Estimates, from a fitted model

ML-estimated band gap [eV]:
AlN0.98Pd0.02: 5.20
SrIn1.6B2.4S7: 2.79
Cs₃Nd₂Sb₃: 0.94
KNa3Dy2Te5 (Cmcm): 1.78
Cs2TiCu2S4: 2.29
In₀.₇Al₀.₃As: 1.07
Sr₀.₉₅Ba₀.₀₅Cu₂O₂: 3.30
Cs₃Bi₁.₅₂Sb₀.₄₈Br₉: 2.47